* Ag$_{7}$Cl$_{19}$Cs$_{9}$K$_{2}$Na$_{4}$P$_{8}$ (101) (#2): ML-r2SCAN+rVV10 ionization energy 4.05 eV
* LiGa2AsTe2 (I-4m2), (001) surface: ML-r2SCAN+rVV10 ionization energy 3.66 eV
* CsAuO2 (Pmmm), (012) surface: ML-r2SCAN+rVV10 ionization energy 4.07 eV
* CaCdO$_{2}$ (110) (#122): ML-r2SCAN meta-GGA ionization energy 4.80 eV
* F$_{2}$SiSrTi (11$\bar{2}$0) (#156): ML-r2SCAN meta-GGA ionization energy 3.91 eV
* Na9Li3Fe3CoN8 (P-1), (-212) surface: ML-r2SCAN meta-GGA ionization energy 2.00 eV
* calcium carbonate (10$\bar{1}$) (#15): ML-r2SCAN meta-GGA ionization energy 6.61 eV
* CsCaP (P4/nmm), (110) surface: ML-r2SCAN meta-GGA ionization energy 2.42 eV
* BaReSe3 (P63/mmc), (11-22) surface: ML-r2SCAN meta-GGA ionization energy 4.34 eV
* In6V2O9 (R-3), (2-1-16) surface: ML-r2SCAN meta-GGA ionization energy 4.24 eV
* AlF$_{6}$NaZn (001) (#62): ML-r2SCAN meta-GGA ionization energy 8.34 eV
* Ga5As3Se3 (Cm), (110) surface: ML-r2SCAN meta-GGA ionization energy 5.64 eV